# Predictions of a model fitted to DFT for known or invented materials

Q: What does ML-DFT (r2SCAN) give for Ag₃BS₃ (Pnma) (at 300 K)?
A: The median free path of the heat carriers is 4.1 nm.

Q: What does ML-r2SCAN shifted to the HSE06 gap give for AlO₅SbSr₂ (Pca2₁)?
A: The zero-frequency electronic refractive index is 1.90.

Q: What does ML-DFT (r2SCAN) give for AgIn₃IrPtY₃ (P6̄)?
A: The Poisson's ratio is 0.319.

Q: What does ML-DFT (r2SCAN) give for ordered La₃Al₀.₅Ga₀.₅ (P4/mmm)?
A: The solar absorptance of an opaque sample is 31.3 %.

Task: estimate the ML-DFT (r2SCAN) result for CaCe₂Cs₄F₁₆Sr (P1).
Answer: atomisation energy per atom 4.97 eV/atom

Q: What does ML-r2SCAN+rVV10 and r2SCAN give for AlS₂ScTe₂Zn (P1)?
A: The IR intensity of the most intense mode is 599 km/mol.

Q: What does ML-DFT (r2SCAN) give for B₄GaMo₂Ta (Pmmm)?
A: The Poisson's ratio is 0.256.

Q: What does ML-r2SCAN shifted to the HSE06 gap give for K2Mg(TeO3)2 (R-3m)?
A: The estimated optical absorption onset relative to Eg is 0.073 eV.

Task: estimate the ML-r2SCAN+rVV10 result for Rb3BiS3 (P213).
Answer: Debye velocity 1.65 km s⁻¹

Q: What does ML-r2SCAN+rVV10 give for amorphous Si₀.₅₅B₀.₃₁Al₀.₀₉Zr₀.₀₅O₀.₄₈N₀.₈₈ (remark: a learned potential made the glass)?
A: The average bond length is 1.690 angstrom.

Q: What does ML-DFT (r2SCAN) give for Mo₈WZr₃ (Immm)?
A: The imaginary part of the interband dielectric function at 0.5 eV is 54.

Task: estimate the ML-DFT (r2SCAN) result for Ca5Si5Ge10Ir3Rh2 (I4mm).
Answer: imaginary part of the interband dielectric function at 0.5 eV 68